A fitted model's guesses for known or invented materials

With ML-r²SCAN, we obtain for the V_Au^{0} defect in orthorhombic GdAuZn2 (space group Cmcm) (gold-rich environment) a defect formation energy of 2.10 eV.

Calculations on amorphous Ti58Fe42 oxynitride with 22% N with ML-r²SCAN (remark: a learned potential made the glass) yield a static dielectric constant of 27.1.